C10H11ClN2O2Cr (space group P-1) | ML-r2SCAN + spin-orbit coupling | SOC-corrected r2SCAN band gap: 2.65 eV
Rb3KNa2Sb2 (space group P3m1) | ML-r2SCAN+rVV10 | electron density-of-states effective mass: 0.148 m₀
BaSc7NiRh5Au2 (space group P-42m) | ML-DFT-r2SCAN | imaginary dielectric function ε_2 (interband only) at 3 eV: 10.1
Ca2MgAl2Ge3O12 (space group P1) | ML-r2SCAN shifted to the HSE06 gap | ideal solar cell efficiency for a 0.5 μm thick absorber with direct absorption only: 0.0 %